Surrogate-model predictions

formula  space group  case  theory  remark  +2/+1 thermodynamic level (from VBM) [eV]
4H-SiC  P63mc  O at a site normally held by C adjacent to Pt at a site normally held by C  ML-predicted HSE06  shallow levels aren't counted  1.37